Crystal	Symmetry	Method	Result
Rb2Ag2PdTe3	P21/m	ML-r2SCAN+rVV10	plasma frequency 2.08 eV
Ni-Pd-Cu compound NiPd4Cu3	P4/mmm	ML-r2SCAN, from the Fermi surface	mean plasma frequency 5.02 eV
Zn9Cu17NiPt9	Cmmm	ML-DFT (r2SCAN)	plasma frequency 5.30 eV
ZrNi14Bi	C2/m	ML-DFT (r2SCAN)	plasma frequency 2.86 eV